A fitted model's guesses for real and hypothetical materials (not calculations).

ML-HSE06+D3 gives V7Cu2Ag4Ge2S21 (Pbcn) a formation energy of -0.7 eV per atom.
ML-r²SCAN with HSE06 band edges gives the V_O defect in PtIn6Sn2O9 (Fm-3m) (remark: further charges may be stable) a transition level above valence band (+1/0) of 1.8 eV.
ML-r2SCAN meta-GGA predicts that Pb3TiO5 (P2_1) has a static dielectric constant of 20.
ML-r2SCAN meta-GGA gives Nd and Sb on each other's sites in NdRu4Sb12 (Im-3) (charge: 0) an energy to exchange two nearby atoms of 2.8 eV.
ML-r2SCAN meta-GGA gives the (001) surface of Rb2H7P3O9 (P-1) a surface energy of 0.2 J/m².
ML-r2SCAN meta-GGA gives Y2Ni4Ge3Rh (P-4m2) a plasma frequency of 4.0 eV.
ML-r²SCAN+rVV10 with HSE06 band edges gives Fd-3m ZrMo2(110) on P21/c ZrO2(11-1) (remark: this method failed a lab check) an electron barrier of 1.1 eV.
ML-r2SCAN meta-GGA gives RhPdGe (F-43m) a bulk modulus of 186 GPa.
ML-HSE06 hybrid DFT gives CaMgZnAs2 (Cc) an electronic permittivity of 9.
ML-r²SCAN+rVV10 with HSE06 band edges gives 1L-SnSe2 supported on ruthenium(0001) (remark: this method failed a lab check) an electron barrier of 0.3 eV.
ML-r2SCAN meta-GGA predicts that an isolated Mn impurity in fcc Sn has a heat of solution from its element of 0.5 eV.
ML-RPBE gives Ba9Ge5(0001) (P6_3/m) an adsorption energy of C by RPBE of 3.2 eV.
ML-r²SCAN+rVV10 gives Fm-3m LiF(100) on Fd-3m La2Hf2O7(110) (remark: this method failed a lab check) a work of separation of 0.5 J/m².
ML-HSE06 hybrid DFT predicts that UNb2OS6Cl6 (P-1) has a predicted band gap of 2.5 eV.
ML-r2SCAN meta-GGA gives Li9Pa2TaO12 (C2/m) a mean electron effective mass of 17 electron masses.
ML-r²SCAN+rVV10 with HSE06 band edges predicts that a rhombohedral nickel chloride (0001)/tetragonal copper indium diselenide (110) heterostructure has a valence offset (film less substrate) of -2.5 eV.
ML-r²SCAN+rVV10 predicts that melt-quenched amorphous SiB0.125C0.196N0.464 (2.835 g/cm3) (remark: a learned potential made the glass) has a Young's modulus of 212 GPa.
ML-r²SCAN and r²SCAN+rVV10 gives FrTe2 (I4/mcm) a static dielectric constant of 9.
ML-r2SCAN meta-GGA gives In15GaRu8OsPt7(010) (Cm) a surface energy of 1.3 J/m².
ML-HSE06 with spin–orbit coupling predicts that InSb0.125As0.875/gallium arsenide on a (110) AlSb substrate (remark: this method failed a lab check) has an electron barrier from the first layer into the second of -0.1 eV.
an ML model of a dielectric-dependent hybrid with spin–orbit coupling predicts that β-Al1.5Ga0.5O3/β-AlGaO3 on β-Al1.25Ga0.75O3(001) (remark: this method failed a lab check) has an electron barrier from the first layer into the second of -0.4 eV.
ML-r2SCAN meta-GGA gives Al4V5Ga2Ag5Mo (Imm2) a formation energy of -0.1 eV per atom.
ML-HSE06 with spin–orbit coupling predicts that In0.4375Ga0.5625As/Al0.4375Ga0.5625As0.5625Sb0.4375 on GaAs0.5Sb0.5(001) (remark: this method failed a lab check) has a hole barrier from the first layer into the second of -0.1 eV.
ML-r2SCAN meta-GGA gives Ba10LaMg2Cu3(001) (P-4m2) a work function of 2.4 eV.
an ML model of a dielectric-dependent hybrid with spin–orbit coupling predicts that Sr0.5Ba0.5ZrO3/LaY0.5Al0.5O3 on a (001) CaZrO3 substrate (remark: this method failed a lab check) has an electron barrier from the first layer into the second of 1.7 eV.
ML-r²SCAN+rVV10 predicts that YI2 (2L) (remark: this method failed a lab check) has a work of separation of 0.21 J/m².
an ML model of the study of adsorption in HSE06 (starting from r²SCAN's structures) gives PtWSe3(0001) (P312) an adsorption energy of F by HSE06 of 1.3 eV.
ML-r2SCAN meta-GGA gives the Pd3Cd/a-SiO2 interface (remark: a learned potential made the glass) a unrelaxed work of separation of 0.4 J/m².
ML-r2SCAN meta-GGA gives Rh6IrPd (C2/m) a predicted band gap of 0.0 eV.
ML-r²SCAN+rVV10 with HSE06 band edges gives 1L-MoSi2N4 supported on gallium(010) (remark: this method failed a lab check) an electron barrier of 0.8 eV.
ML-r2SCAN meta-GGA predicts that Al3Cd9Ag3Bi4O21 (Cm) has a bulk modulus of 84 GPa.
ML-r²SCAN+D3 predicts that melt-quenched amorphous Se-Ge-S (27 at.% Ge and 14 at.% S, balance Se) (remark: a learned potential made the glass) has a formation energy of -0.2 eV/atom.